According to ML-r2SCAN, SnMg2S4 (P2_1/c) has a mean lattice thermal conductivity with one isotope of each element at 300 K by the Boltzmann equation in r2SCAN of 1.96 W/(m K). According to ML-r2SCAN, ordered K1.5Li0.5Mo3Se4 (P-1) (evaluated at temperature T = 300 K) has an isotopically pure lattice thermal conductivity of 0.96 W/(m K). According to ML-r2SCAN, ordered Ga0.75Al0.25N (Cm) has a mean lattice thermal conductivity with one isotope of each element at 300 K by the Boltzmann equation in r2SCAN of 154 W/(m K). According to ML-r2SCAN, Ga5Bi3S12 (Ia-3d) (evaluated at temperature T = 300 K) has an isotopically pure lattice thermal conductivity of 0.70 W/(m K). At the ML-r2SCAN level, Sr3CuPtO6 (C2/c) (at 300 K) shows an isotopically pure lattice thermal conductivity of 5.4 W/(m K). According to ML-r2SCAN, MnLa2SrS5 (I4/mcm) (evaluated at temperature T = 300 K) has an isotopically pure lattice thermal conductivity of 1.06 W/(m K). According to ML-r2SCAN+rVV10, Ag5HfCsP2S6O4 (P1) (evaluated at temperature T = 300 K) has an isotopically pure lattice thermal conductivity of 0.37 W/(m K). According to ML-r2SCAN+rVV10, Sr3SiP4 (Pnma) has a mean lattice thermal conductivity with one isotope of each element at 300 K by the Boltzmann equation in r2SCAN of 2.42 W/(m K).